Estimated by a model fitted to DFT

ML-r²SCAN+rVV10 gives R-3m SnSb2Te4(0001)/R-3m AgScO2(0001) an interfacial work of separation of 1 J/m^2.

ML-r²SCAN+rVV10 gives Pnma SrNbO3(010)/Fm-3m Rh(111) an interfacial work of separation of 3.3 J/m^2.